Estimates, from a fitted model

For each compound: ML-estimated enthalpy of formation from the elements [eV/atom]; ML-estimated bulk modulus [GPa]; ML-estimated Debye temperature θ_D [K]
Mn$_3$Al$_2$(GeO$_4$)$_3$ | -2.4 172 607
SnOs | 0.06 151 257
RhS | -0.47 165 405
Sr$_2$HgS$_3$ | -1.7 49.0 230
Ti$_{0.03}$Ta$_{1.97}$H$_{0.94}$ | -0.12 208 308
NaBrO2F2 | -1.1 21.6 253
Mn$_2$MoO$_4$ | -2.0 130 417
Y$_8$Cu$_3$Si$_2$Au$_2$ | -0.63 76 255
LaNi | -0.27 53 170
IrPd | 0.07 266 360
LiH$_3$F$_4$ | -2.1 20.9 370
RbCu$_4$BSe$_2$O$_{10}$ | -1.3 52 317
Fe$_{0.9108}$Zn$_{0.0792}$O | -1.5 161 461
HgSi$_2$Se$_3$S$_2$ | -0.54 19.4 166
NaEuO2 | -2.8 90 372
KHCl$_2$ | -1.5 15.1 229
Al3Te3(SbTe4) | -0.41 19.6 160
K$_3$CaH$_5$ | -0.39 19.3 343
Pr$_2$Bi | -0.9 54 182
Rb$_2$Ce$_3$TiBr$_{15}$ | -2.0 14.9 136
Ho$_2$Pt$_2$O$_7$ | -2.2 218 398
Ca$_3$Mn | 0.03 23.0 230
FeBrO | -1.3 32.6 234
orthorhombic InSI (Pnma) | -0.67 19.3 151
RbTaN$_2$ | -1.0 68 252
BFO | -2.8 15.9 388
KBrO$_2$F$_2$ | -1.1 16.5 211
NbGa | -0.39 166 394
Bi$_3$S | -0.16 43.2 141
SmTmO$_3$ | -3.9 154 403
La2Eu4SeO8 | -3.4 114 327
HfAlPt$_2$ | -1.1 201 231